Surrogate-model predictions

| Crystal | Symmetry | System | Method | Result |
|---|---|---|---|---|
| beta-Si3N4 | P63/m | complex of C replacing a N atom and a Na_i interstitial | ML-estimated HSE06 | binding energy (positive if they attract) (C_N(-1) + Na_i(-1) → C_N–Na_i(-2)) -0.12 eV |
| m-HfO2 | - | Mn on Hf's site next to interstitial K | surrogate HSE06 | fixed-charge binding energy (q = -1) 1.14 eV |
| h-BN | P63/mmc | O substituting for N paired with an extra, interstitial Cr atom | ML-HSE06 | complex binding energy for total charge 0 1.91 eV |
| gallium nitride | - | interstitial vanadium atom next to a Ga self-interstitial | ML-predicted HSE06 | binding energy (positive if they attract) (Ga_i(+3) + vanadium_i(+2) → Ga_i–vanadium_i(+5)) -1.67 eV |
| α-quartz SiO2 | - | nearest-neighbor pair of a Cu interstitial and Sc substituting for Si | estimated HSE06 | binding energy at E_F = the valence band's top 0.97 eV |
| monoclinic ZrO2 | P21/c | Cd_Zr-F_O pair | ML-estimated HSE06 | binding energy for all-neutral constituents 4.57 eV |
| θ-Al2O3 | C2/m | W substituting for Al paired with the Al vacancy | surrogate HSE06 | charge-conserving binding energy for W_Al(+2) + v_Al(-1) → W_Al–v_Al(+1) 3 eV |
| tetragonal SrTiO3 | - | Li at an interstitial site adjacent to the Ge_Ti substitutional defect | estimated HSE06 | binding energy (positive if they attract) (Ge_Ti(0) + Li_i(+1) → Ge_Ti–Li_i(+1)) -0.01 eV |
| SiGe, ordered as zinc blende (the real alloy is random) | - | complex of Mg in place of one Ge atom and Sb replacing a Si atom | ML-estimated HSE06 | binding energy with the Fermi level at mid-gap 1.07 eV |
| HfZrO4 | Pc | Na_Hf-Sc_Zr complex, an ordered alloy | ML-HSE06 | charge-neutral pair binding energy 0.86 eV |
| diamond | - | Cl_i-N_i pair | estimated HSE06 | energy gain upon Cl_i(0) + N_i(0) → Cl_i–N_i(0) 4.12 eV |
| litharge-type SnO | - | Ta at a site normally held by Sn as a nearest neighbour of the Ti_Sn substitutional defect | surrogate HSE06 | binding energy for E_F pinned at the conduction band's bottom 0.01 eV |
| beta-Ga2O3 | - | nearest-neighbor pair of a Na interstitial and Ni replacing a Ga atom | ML-estimated HSE06 | binding energy in the neutral charge state 3.31 eV |
| 4H-SiC | P6_3mc | defect pair of interstitial vanadium and a Ti dopant on a Si site | surrogate HSE06 | binding energy ((Ti_Si-vanadium_i)³⁺ from Ti_Si⁰ + vanadium_i³⁺, positive means attraction) 0.57 eV |
| sinoite (Si2N2O) | - | vacancy of N next to interstitial H | ML-predicted HSE06 | binding energy with the Fermi level at mid-gap 3.18 eV |